These calculated values have been blurred a little, so none is exact

Q: What does approximate HSE06 give for Ge at a Ga site beside a Ca atom occupying a Ga site in wurtzite GaN (P63mc)?
A: The binding energy at E_F = the valence band's top is 0.47 eV.